Rough figures, taken from calculations and perturbed at random

Task: estimate the approximate HSE06 result for a Nb atom occupying a Hf site paired with a V_Hf vacancy in monoclinic HfO2 (remark: the host may rearrange around Nb_Hf–v_Hf(+1); Nb_Hf–v_Hf can rearrange into a lower defect; v_Hf(+1) can rearrange into a lower defect; the host may rearrange around v_Hf(+1); a lower state of v_Hf(+1) may be missing).
Answer: binding energy (Fermi level at the host's own trapped hole's level) -0.6 eV